Estimated by a model fitted to DFT

| formula | theory | work of separation [J/m²] |
|---|---|---|
| Cmcm YGe3(010) on Pnma SrNbO3(101) | surrogate r2SCAN+rVV10 | 2.94 |
| tetragonal Pt2Si (101)/cubic Co2MnSi (111) junction | surrogate r2SCAN+rVV10 | 4.42 |